Estimated by a model fitted to DFT

According to surrogate HSE, O-site Se adjacent to Hf-site Y (Se(O)–Y(Hf)) in baddeleyite-type HfO2 has a binding energy (positive if they attract) (Se_O(+4) + Y_Hf(-1) → Se_O–Y_Hf(+3)) of 1.25 eV.